MoIr₂Pt₆ (P3̄1m) by ML-r²SCAN → absorption cross section per unit volume of a small sphere in water from 400 to 700 nm 8.29 μm²/μm³
Cs₆FeBr₂Cl₆ (Fm3̄m) by ML-r²SCAN+U+rVV10 → electron DOS mass mde 10.8 m0